Estimates for ideal, clean interfaces

film of MoB2(10-14) on CrSBr(001); ML-r2SCAN+rVV10 (remark: this method failed a lab check: work of separation); work of separation per unit area 0.41 J m-2
Ir(111)/NiSi2(110) interface; ML-r2SCAN+rVV10 (remark: this method has passed no lab check, and failed one on pairs that react); interface separation energy 4.28 J m-2
Fd-3m YIr2(110) on P-43m Cu3TaS4(110); ML-r2SCAN+rVV10 (remark: this method failed a lab check: work of separation); work of separation per unit area 2.24 J m-2
film of TiAl(001) on AgScSe2(0001); ML-r2SCAN+rVV10 (remark: this method failed a lab check: work of separation); work of separation per unit area 2.32 J m-2